1. BaZrO₃/CaSnO₃ heterojunction, (001) orientation, at the in-plane lattice constant of SrTiO₃: an ML model of a dielectric-dependent hybrid + SOC (remark: this method failed a lab check) conduction band offset of the second layer with respect to the first layer -0.6 eV
2. PtRu₇Ti₅Zr₃₅ (Pmm2): ML-r²SCAN predicted band-gap energy 0.0 eV